Estimated by a model fitted to DFT

Compound & Theory & Remark & Work of separation per unit area [J/m²] \\
\hline
tetragonal CaMoO4(001) on monoclinic InTaO4(110) & estimated r²SCAN+rVV10 & - & 0.87 \\
hexagonal V2AlC(10-10) on rhombohedral Ag3AsSe3(11-20) & estimated r²SCAN+rVV10 & this method failed a lab check: work of separation & 1.33 \\
P21/m TaSe3(10-1) on P-3m1 Ni2In3(01-11) & estimated r²SCAN+rVV10 & - & 0.62 \\
R-3m LiPb(01-12) on Pm-3m ThRh3(100) & estimated r²SCAN+rVV10 & - & 3.28 \\